ML-HSE06 predicts that N on O's site in Sr4Nb2O9 in P63/m (remark: further charges may be stable) has a (1-/0) charge transition level above the VBM of 2.1 eV.
ML-r²SCAN predicts that a largely disordered Sc₃Ir/a-HfO₂ stack (remark: a learned potential made the glass) has a W_sep (unrelaxed) of 4.2 J m-2.
ML-r2SCAN+U gives LiCuPdF6 in Pmm2 an estimated VBM–CBM gap of 0.4 eV.
ML-r2SCAN with HSE06 band edges gives P vacancy in CdGa4P4S in R3m (remark: further charges may be stable) a (0/1+) charge transition level above the VBM of 1.2 eV.